Neural-network predictions:

Calculations on a N_S center in orthorhombic SiSeS (Cmmm) with ML-r²SCAN+rVV10 with HSE06 band edges (remark: further charges may be stable) yield a (-1/0) defect level below the bottom of the conduction band of 2.0 eV.

Calculations on a V_Mo center in hexagonal MoTe2 (P63/mmc) with ML-hybrid DFT (HSE06) (remark: further charges may be stable) yield a (-1/0) defect level below the bottom of the conduction band of 0.6 eV.

With ML-r²SCAN+rVV10 with HSE06 band edges, we obtain for a W_Sb center in cubic AuCa2Sb (Fm-3m) (remark: further charges may be stable) a (-1/0) defect level below the bottom of the conduction band of 0.2 eV.

Calculations on a Br_O center in triclinic Nb2O9 (P-1) with ML-hybrid DFT (HSE06) (remark: further charges may be stable) yield a (-1/0) defect level below the bottom of the conduction band of 1.2 eV.

With ML-hybrid DFT (HSE06), we obtain for a Bi_Ge center in orthorhombic Ge2SeS (Pmc21) (remark: further charges may be stable) a (-1/0) defect level below the bottom of the conduction band of 0.3 eV.

Calculations on a Si_P center in cubic Ga3InP4 (P-43m) with ML-r²SCAN with HSE06 band edges (remark: further charges may be stable) yield a (-1/0) defect level below the bottom of the conduction band of 1.9 eV.

Calculations on a Sn_Ag center in rhombohedral Ag3BO3 (R-3c) with ML-hybrid DFT (HSE06) (remark: further charges may be stable) yield a (-1/0) defect level below the bottom of the conduction band of 0.2 eV.

Calculations on N on Si's site in Ti2Pt2SnSi (Pm) with ML-DD-RSH-CAM (remark: further charges may be stable) yield a (-1/0) defect level below the bottom of the conduction band of 0.9 eV.

Calculations on a P_i center in monoclinic AlNa3CsP7 (P21/c) with ML-r²SCAN with HSE06 band edges (remark: further charges may be stable) yield a (-1/0) defect level below the bottom of the conduction band of 1.1 eV.

Calculations on Li on Zn's site in CdZnSe2 (P-4m2) with ML-hybrid DFT (HSE06) (remark: further charges may be stable) yield a (-1/0) defect level below the bottom of the conduction band of 1.8 eV.

With ML-hybrid DFT (HSE06), we obtain for a Fe_Mo center in trigonal MoSeS (P-3m1) (remark: further charges may be stable) a (-1/0) defect level below the bottom of the conduction band of 0.7 eV.

Calculations on Al vacancy in InAlTe2 (P-6m2) with ML-r²SCAN+rVV10 with HSE06 band edges (remark: further charges may be stable) yield a (-1/0) defect level below the bottom of the conduction band of 1.1 eV.

Calculations on a Zr_Sc center in orthorhombic ScY3O6 (Cmc21) with ML-hybrid DFT (HSE06) (remark: further charges may be stable) yield a (-1/0) defect level below the bottom of the conduction band of 0.5 eV.

Calculations on a Cu_Cd center in tetragonal CdCu2GeS4 (I-4) with ML-DD-RSH-CAM (remark: further charges may be stable) yield a (-1/0) defect level below the bottom of the conduction band of 1.5 eV.

With ML-r²SCAN with HSE06 band edges, we obtain for a Te_P center in orthorhombic Li3P7 (P212121) (remark: further charges may be stable) a (-1/0) defect level below the bottom of the conduction band of 0.9 eV.

With ML-r²SCAN with HSE06 band edges, we obtain for a Pm_Cu center in orthorhombic CuBSe2 (Pna21) (remark: further charges may be stable; 4f levels left out) a (-1/0) defect level below the bottom of the conduction band of 0.9 eV.